Compound; Theory; Remark; Hole barrier height [eV]
TaN (101̄0) [P6̄m2] contact on monoclinic MgWO₄ (010); ML-r2SCAN+rVV10 with HSE06 band edges; this method failed a lab check; 3.13
bcc Nb (110) contact on orthorhombic SrCaSi (001); ML-r2SCAN+rVV10 with HSE06 band edges; this method failed a lab check; 0.51
δ-NbN (100) contact on trigonal BaMg₂As₂ (101̄1), coincidence cell 2; ML-r2SCAN+rVV10 with HSE06 band edges; this method failed a lab check; 1.24
P-6m2 LiPd(10-10) on R-3m CaCN2(01-12); ML-r2SCAN+rVV10 with HSE06 band edges; this method failed a lab check; 2.35
Fm-3m TiC(100) on P-43m Cu3TaS4(110); ML-r2SCAN+rVV10 with HSE06 band edges; this method failed a lab check; 1.11
P-6m2 TaN(10-10) on Cmcm BaZnOS(110); ML-r2SCAN+rVV10 with HSE06 band edges; this method failed a lab check; 1.32
Pm-3m RuAl(110) on I-42d CaGeN2(001); ML-r2SCAN+rVV10 with HSE06 band edges; this method failed a lab check; 1.76
Fm-3m TiN(100) on Cmce P(010); ML-r2SCAN+rVV10 with HSE06 band edges; this method failed a lab check; 0.29